All values below are estimates from a machine-learned model of what the named method would give, not calculations or measurements. Some random noise has been added.

The pair dissociation energy (energy needed to split the neutral pair into isolated neutral defects) obtained with surrogate HSE06 for an interstitial Pt atom with a vacancy left by a missing Ti atom as its nearest neighbour in rutile TiO2 is about 8.57 eV.
This section concerns In2O3(11-20) (corundum structure) coated with Co(0001), with a sheet density of 2.9e14 O atoms per cm² at the boundary (remark: this method failed a lab check: a work of adhesion's change between two substrates), whose interfacial work of separation (both surfaces relaxed, impurity retained by the one that binds it more strongly) in surrogate r2SCAN+rVV10 is about 1.6 J/m2.
If you need the defect-pair binding energy for the Cr interstitial as a nearest neighbour of a single Ti atom replacing W in bulk 2H-WS2 (remark: all defects neutral), surrogate HSE06 gives 2.2 eV.
The predicted trap binding energy (last interstitial only, all species neutral, positive if trapped) for interstitial Ni trapped by a vacant site bordered by three C in substitutional positions in Ge, using surrogate HSE06, is 2.9 eV.
For a layer of Cu(001) on a substrate of rutile-type SnO2(110) with O at an areal density of 3.5 nm^-2 sandwiched between them (remark: this method failed a lab check: a work of adhesion's change between two substrates), the surrogate r2SCAN+rVV10 work of separation after relaxation is about 1.8 J/m2.
Using surrogate HSE06, we find that the complex binding energy (sum of the two neutral formation energies minus that of the neutral pair) for ZnO (P63mc) with a single Sb atom replacing O sitting right next to the Mn_Zn substitutional defect is 1.9 eV.
Surrogate r2SCAN interface segregation energy for S substituting for Si at the junction of BaSi6 (relaxed from COD 8103027) and Si(001) (remark: an idealized interface): about -3.3 eV.
We report the surrogate HSE06 pair binding energy (neutral charge states, negative if unbound) for Li occupying one Ge site paired with a single Sc interstitial at nearest-neighbour distance in SiGe (F-43m) as 2.8 eV.
